Approximate values from a learned model for possibly hypothetical materials (not simulated directly):

crystal & space group & method & energy of cohesion [eV/atom] \\
\hline
Zn3BN3 & P63/m & ML-DFT-r2SCAN & 3.92 \\
SrPd$_{2}$Al$_{2}$ & P4/nmm & ML-DFT-r2SCAN & 4.19 \\
La$_{2}$Zr$_{2}$ScB$_{4}$N$_{6}$ & P3m1 & ML-DFT-r2SCAN & 6.62 \\
Cs2SrI4 & C2/m & ML-r2SCAN+rVV10 & 3.15 \\
CaOInGa & F$\bar{4}$3m & ML-DFT-r2SCAN & 3.81 \\
AgMg$_{7}$Al$_{12}$ & R$\bar{3}$ & ML-DFT-r2SCAN & 2.84 \\
Al2Zn3GeSeS7 & P1 & ML-r2SCAN+rVV10 & 3.83 \\
Zr$_{4}$Ti$_{4}$Co$_{3}$Sn$_{7}$Ge & P4mm & ML-DFT-r2SCAN & 4.77 \\
RaLaS$_{2}$F & P4/nmm & ML-r2SCAN+rVV10 & 5.53 \\
orthorhombic Sr₂LaMgSc₂P₅ & No. 44 & ML-r2SCAN+rVV10 & 4.73 \\
ZrVAg & P4/nmm & ML-DFT-r2SCAN & 4.44 \\
KVO2(OH)2 & P21 & ML-DFT-r2SCAN & 4.69 \\